{"compound": "AuRuGe2", "space_group": "Cmcm", "method": "ML-r²SCAN", "unscreened plasma frequency [eV]": 3.63}
{"compound": "IrGe(011) on a SrCu2O2(100) substrate", "method": "ML-r²SCAN+rVV10 with HSE06 band edges", "remark": "this method failed a lab check", "n-type SBH [eV]": 1.68}
{"compound": "Gd2YV2P3O16", "space_group": "Cc", "method": "ML-r²SCAN+U, with HSE06's ε∞", "static dielectric constant ε_0": 12.5}
{"compound": "InAs0.3125P0.6875/Al0.3125Ga0.6875Sb on InP(001)", "method": "ML-HSE06 with spin–orbit coupling", "remark": "this method failed a lab check", "valence-band offset (InAs0.3125P0.6875 minus Al0.3125Ga0.6875Sb) [eV]": -0.96}
{"compound": "GeMoSe5", "space_group": "P21/c", "method": "ML-r²SCAN", "ε_elec from r2SCAN": 8.2}
{"compound": "Ti4GaC2", "space_group": "Pmma", "system": "(001) surface", "method": "ML-r²SCAN", "surface energy [J/m²]": 2.15}
{"compound": "HfSrTi3N6", "space_group": "P21/m", "method": "ML-r²SCAN", "estimated bandgap [eV]": 0.72}
{"compound": "Ag37Bi2", "space_group": "P-3", "system": "(0001) surface", "method": "ML-r²SCAN+rVV10", "work function [eV]": 4.45}
{"compound": "InxGa1−xAs (x = 0.125)/In0.25Al0.25Ga0.5As0.3125Sb0.6875 heterojunction grown on InP0.6875Sb0.3125(001)", "method": "ML-HSE06 with spin–orbit coupling", "remark": "this method failed a lab check", "conduction-band offset (In0.25Al0.25Ga0.5As0.3125Sb0.6875 minus In0.125Ga0.875As) [eV]": 0.67}
{"compound": "stack with a mixed oxide of radium (50%) and zirconium (50%) between amorphous SiO2 and amorphous HfO2 at a coverage of 10.9×10¹⁴ cations/cm²", "method": "ML-r²SCAN", "remark": "a learned potential made the glass; this method failed a lab check; the HfO2 is largely crystalline", "V_th shift [V]": -0.739}
{"compound": "SrSn2Ge9Se12", "space_group": "P21/m", "method": "ML-HSE06 with spin–orbit coupling", "effective mass of electrons [m0]": 0.34}
{"compound": "non-crystalline Si0.72Sc0.18Mg0.1OxNy (N/(N+O) = 0.19)", "method": "ML-HSE", "remark": "a learned potential made the glass", "estimated band gap including tail states [eV]": 4.57}
{"compound": "Na5Ba2(10-17) slab", "space_group": "R-3m", "method": "ML-GGA-PBEsol", "work function [eV]": 2.58}
{"compound": "LaNiSi2", "space_group": "Cmcm", "method": "ML-r²SCAN", "intrinsic resistivity at 300 K [μΩ-cm]": 23.4}
{"compound": "Ti2AlC(0001) on top of W2C(010)", "method": "ML-r²SCAN+rVV10", "remark": "this method failed a lab check", "ideal work of separation (W_sep) [J/m²]": 5.37}
{"compound": "non-crystalline Ge45In27Te28", "method": "ML-r²SCAN with HSE06's shift", "remark": "a learned potential made the glass; this method failed a lab check", "estimated band gap energy by the Tauc method [eV]": 0.27}